# A fitted model's guesses for possibly hypothetical materials

We ran ML-r2SCAN+rVV10 on the (210) surface of Li2Te3 (space group Pnma) (from the bulk band edges) and found that its ionization energy is 4.98 eV.
When orthorhombic LiCuMg₂Te₃(021) surface (space group Cmcm, No. 63) (from the bulk band edges) is calculated with ML-hybrid DFT (HSE06), the ionization energy is 5.08 eV.
When the (110) surface plane of orthorhombic BiMg₂O₂(AsO₄) (space group Cmcm, No. 63) (from the bulk band edges) is calculated with ML-hybrid DFT (HSE06), the ionization energy is 7.56 eV.
When monoclinic CuMn(AsO₄)₂(011) surface (space group P2₁/m, No. 11) (from the bulk band edges) is calculated with ML-DFT (r2SCAN), the ionization energy is 8.07 eV.
When trigonal BaZnMnF₆(2-1-12) surface (space group P312, No. 149) (from the bulk band edges) is calculated with ML-hybrid DFT (HSE06), the ionization energy is 6.64 eV.
We ran ML-hybrid DFT (HSE06) on rhombohedral Mg₂NbMoO₆(0001) surface (space group R3, No. 146) (from the bulk band edges) and found that its ionization energy is 4.63 eV.
We ran ML-DFT (r2SCAN) on triclinic BaRaTa₄O₁₂(100) surface (space group P-1, No. 2) (from the bulk band edges) and found that its ionization energy is 6.38 eV.
We ran ML-hybrid DFT (HSE06) on the (10-1) surface of Rb3Ca2BiO6 (space group C2/m) (from the bulk band edges) and found that its ionization energy is 4.84 eV.
When monoclinic BaAl₄O₇(11-2) surface (space group C2/m, No. 12) (from the bulk band edges) is calculated with ML-DFT (r2SCAN), the ionization energy is 6.84 eV.
We ran ML-r2SCAN+rVV10 on monoclinic Ac₂Ni₄Ge₂S₉O₂(11-1) surface (space group Cc, No. 9) (from the bulk band edges) and found that its ionization energy is 5.54 eV.
We ran ML-DFT (r2SCAN) on orthorhombic CaLaCuO₃(001) surface (space group Cmcm, No. 63) (from the bulk band edges) and found that its ionization energy is 4.29 eV.
When orthorhombic Rb₂CrO₄(100) surface (space group Pnma, No. 62) (from the bulk band edges) is calculated with ML-DFT (r2SCAN), the ionization energy is 6.04 eV.